Estimates for ideal, clean interfaces

Pm-3m ZrRh3(111) on P-3m1 SrMg2N2(0001) was studied in ML-r²SCAN+rVV10 (remark: this method failed a lab check: work of separation), where its ideal work of separation equals 1.86 J m-2.
Within ML-r²SCAN+rVV10, P4/mmm TiAlN2(110) [rock salt (100)] on Fm-3m TiC(100) is found to have an ideal work of separation of 4.34 J m-2.
the Sn(100)–N-terminated Ta2N(11−21) (ε-Fe2N structure) interface was studied in ML-r²SCAN+rVV10 (remark: this method has passed no lab check, and failed one on pairs that react), where its ideal work of separation equals 1.09 J m-2.
a cubic FeNi3(100)/orthorhombic Cr3C2(001) junction was studied in ML-r²SCAN+rVV10, where its ideal work of separation equals 5.42 J m-2.
Within ML-r²SCAN+rVV10, a cubic LaBi(100)/cubic ThN(100) junction is found to have an ideal work of separation of 1.18 J m-2.
Within ML-r²SCAN+rVV10, a cubic V3Sn(110)/orthorhombic LaYO3(001) junction (remark: this method failed a lab check: work of separation) is found to have an ideal work of separation of 2.4 J m-2.
a tetragonal SnO(001)/cubic MgIn2S4(100) junction was studied in ML-r²SCAN+rVV10, where its ideal work of separation equals 0.29 J m-2.
a cubic LaTe(100)/cubic ErMg(100) junction was studied in ML-r²SCAN+rVV10, where its ideal work of separation equals 1.32 J m-2.
Within ML-r²SCAN+rVV10, Pnma IrGe(001) on Pbcn CaNb2O6(100) (remark: this method failed a lab check: work of separation) is found to have an ideal work of separation of 1.08 J m-2.
a cubic Pt(100)/tetragonal BaWO4(101) junction was studied in ML-r²SCAN+rVV10 (remark: this method failed a lab check: work of separation), where its ideal work of separation equals 0.64 J m-2.
Within ML-r²SCAN+rVV10, a hexagonal Zr(0001)/orthorhombic FeP2(010) junction (remark: this method failed a lab check: work of separation) is found to have an ideal work of separation of 3.92 J m-2.
a cubic ScPd3(100)/tetragonal Sr2ZnN2(001) junction was studied in ML-r²SCAN+rVV10 (remark: this method failed a lab check: work of separation), where its ideal work of separation equals 2.23 J m-2.